Neural-network predictions for known or invented materials (not first-principles results):

ML-HSE06 run on Mn₂Al₉Ga₂Ni₃O₂₃ (P31c) finished: ε∞ = 3.77
ML-r2SCAN run on Mg6Al7Ga3Po15 (P-4n2) (remark: without LO-TO splitting) finished: maximum zone-center phonon frequency (no LO-TO splitting) = 354 cm-1